Estimates for ideal, clean interfaces

MnP-structured NiSi(011) covered by Al(001)
functional: ML-estimated r2SCAN+rVV10
remark: this method has passed no lab check, and failed one on pairs that react
reversible work per unit area to separate the interface into two free surfaces: 2.44 J/m^2

Fm-3m LaS(100) on Cmcm TaB(010)
functional: ML-estimated r2SCAN+rVV10
work per unit area to separate the interface into two free surfaces: 2.26 J/m^2

cubic BaSnO3(110) on a rhombohedral RbLaS2(0001) substrate
functional: ML-estimated r2SCAN+rVV10
work per unit area to separate the interface into two free surfaces: 0.3 J/m^2

La<sub>10</sub>Si<sub>8</sub>O<sub>3</sub>(10-10) deposited on Pt(111)
functional: ML-estimated r2SCAN+rVV10
work per unit area to separate the interface into two free surfaces: 4.01 J/m^2

Nb<sub>3</sub>Se<sub>4</sub>(10-10) deposited on Ta<sub>3</sub>Al<sub>2</sub>C(110)
functional: ML-estimated r2SCAN+rVV10
work per unit area to separate the interface into two free surfaces: 2.36 J/m^2

LaH<sub>2</sub>(110) deposited on Cu<sub>15</sub>Si<sub>4</sub>(110)
functional: ML-estimated r2SCAN+rVV10
work per unit area to separate the interface into two free surfaces: 1.9 J/m^2

MnP-structured IrSi(011) covered by Ca(001)
functional: ML-estimated r2SCAN+rVV10
remark: this method has passed no lab check, and failed one on pairs that react
reversible work per unit area to separate the interface into two free surfaces: 2.56 J/m^2

P63mc CdSe(0001)A on R-3m SnSb2Te4(0001)
functional: ML-estimated r2SCAN+rVV10
work per unit area to separate the interface into two free surfaces: 0.21 J/m^2